ML estimates (not simulated directly):

We ran ML-r2SCAN on the interface between PtTa and a-HfO2, with 2 interfacial O atoms per nm² (remark: a learned potential made the glass) and found that its work per unit area to separate the interface without relaxation is 3.46 J m⁻².
When the interface between Ru3W and a-SiO2 is calculated with ML-r2SCAN (remark: a learned potential made the glass), the work per unit area to separate the interface without relaxation is 1.01 J m⁻².
When the interface between WZr and a-Al2O3, with 2 interfacial O atoms per nm² is calculated with ML-r2SCAN (remark: a learned potential made the glass), the work per unit area to separate the interface without relaxation is 3.16 J m⁻².
When the interface between Zr3Be and a-HfSiO4 is calculated with ML-r2SCAN (remark: a learned potential made the glass), the work per unit area to separate the interface without relaxation is 2.86 J m⁻².
We ran ML-r2SCAN on the interface between crystalline V3MoN4 and a-HfO2 (remark: a learned potential made the glass) and found that its work per unit area to separate the interface without relaxation is 1.84 J m⁻².
We ran ML-r2SCAN on the interface between Au3Mg and a-Al2O3 (remark: a learned potential made the glass) and found that its work per unit area to separate the interface without relaxation is 1.32 J m⁻².
When the interface between crystalline Mo3Ti and a-HfSiO4 is calculated with ML-r2SCAN (remark: a learned potential made the glass), the work per unit area to separate the interface without relaxation is 2.06 J m⁻².
We ran ML-r2SCAN on the interface between LuW and a-ZrO2 (remark: a learned potential made the glass) and found that its work per unit area to separate the interface without relaxation is 4.16 J m⁻².
We ran ML-r2SCAN on Zr3Y on amorphous SiO2 (remark: a learned potential made the glass) and found that its work per unit area to separate the interface without relaxation is 3.06 J m⁻².
We ran ML-r2SCAN on the interface between V3Ni and a-ZrO2 (remark: a learned potential made the glass) and found that its work per unit area to separate the interface without relaxation is 3.43 J m⁻².
We ran ML-r2SCAN on the interface between crystalline TcW and a-SiO2 (remark: a learned potential made the glass) and found that its work per unit area to separate the interface without relaxation is 1.62 J m⁻².
When Pt3Au on amorphous HfO2 is calculated with ML-r2SCAN (remark: a learned potential made the glass), the work per unit area to separate the interface without relaxation is 1.22 J m⁻².
We ran ML-r2SCAN on the interface between Re3Os and a-SiO2 (remark: a learned potential made the glass) and found that its work per unit area to separate the interface without relaxation is 1.18 J m⁻².
We ran ML-r2SCAN on the interface between Pt3Fe and a-HfO2, with 4.5 interfacial O atoms per nm² (remark: a learned potential made the glass) and found that its work per unit area to separate the interface without relaxation is 2.46 J m⁻².
We ran ML-r2SCAN on Zn3Pt on amorphous ZrO2 (remark: a learned potential made the glass) and found that its work per unit area to separate the interface without relaxation is 1.18 J m⁻².
When the interface between Cd3Ru and a-Al2O3, with 2 interfacial O atoms per nm² is calculated with ML-r2SCAN (remark: a learned potential made the glass), the work per unit area to separate the interface without relaxation is 1.60 J m⁻².
When the interface between Ta3Pt and a-ZrO2 is calculated with ML-r2SCAN (remark: a learned potential made the glass), the work per unit area to separate the interface without relaxation is 3.63 J m⁻².
When ZnTi on amorphous HfO2 is calculated with ML-r2SCAN (remark: a learned potential made the glass), the work per unit area to separate the interface without relaxation is 2.71 J m⁻².
When largely disordered HfAg on amorphous ZrO2 with 2 O/nm² between them is calculated with ML-r2SCAN (remark: a learned potential made the glass), the work per unit area to separate the interface without relaxation is 4.03 J m⁻².
When the interface between AuPt and a-ZrO2 is calculated with ML-r2SCAN (remark: a learned potential made the glass), the work per unit area to separate the interface without relaxation is 0.98 J m⁻².
We ran ML-r2SCAN on the interface between In3Ti and a-HfSiO4 (remark: a learned potential made the glass) and found that its work per unit area to separate the interface without relaxation is 0.45 J m⁻².
When the interface between Ti3Be and a-SiO2 is calculated with ML-r2SCAN (remark: a learned potential made the glass), the work per unit area to separate the interface without relaxation is 3.33 J m⁻².
When the interface between LaMo and a-Al2O3 is calculated with ML-r2SCAN (remark: a learned potential made the glass), the work per unit area to separate the interface without relaxation is 2.61 J m⁻².
When the interface between crystalline MoPtN2 and a-Al2O3, with 2 interfacial O atoms per nm² is calculated with ML-r2SCAN (remark: a learned potential made the glass), the work per unit area to separate the interface without relaxation is 2.38 J m⁻².
When the interface between crystalline Zr3ScC4 and a-ZrO2, with 4.5 interfacial O atoms per nm² is calculated with ML-r2SCAN (remark: a learned potential made the glass), the work per unit area to separate the interface without relaxation is 3.95 J m⁻².
When the interface between largely disordered HfPt and a-HfSiO4, with 7 interfacial O atoms per nm² is calculated with ML-r2SCAN (remark: a learned potential made the glass), the work per unit area to separate the interface without relaxation is 2.79 J m⁻².
When the interface between AuCo3 and a-Al2O3 is calculated with ML-r2SCAN (remark: a learned potential made the glass), the work per unit area to separate the interface without relaxation is 0.80 J m⁻².
We ran ML-r2SCAN on the interface between largely disordered LuPt and a-HfO2 (remark: a learned potential made the glass) and found that its work per unit area to separate the interface without relaxation is 3.79 J m⁻².
When the interface between crystalline HfTiN2 and a-Al2O3, with 4.5 interfacial O atoms per nm² is calculated with ML-r2SCAN (remark: a learned potential made the glass), the work per unit area to separate the interface without relaxation is 4.41 J m⁻².
We ran ML-r2SCAN on the interface between crystalline TaTc and a-Al2O3, with 4.5 interfacial O atoms per nm² (remark: a learned potential made the glass) and found that its work per unit area to separate the interface without relaxation is 2.26 J m⁻².
We ran ML-r2SCAN on the interface between Tl and a-HfSiO4, with 4.5 interfacial O atoms per nm² (remark: a learned potential made the glass) and found that its work per unit area to separate the interface without relaxation is 1.55 J m⁻².
We ran ML-r2SCAN on crystalline YTc on amorphous ZrO2 with 7 O/nm² between them (remark: a learned potential made the glass) and found that its work per unit area to separate the interface without relaxation is 3.94 J m⁻².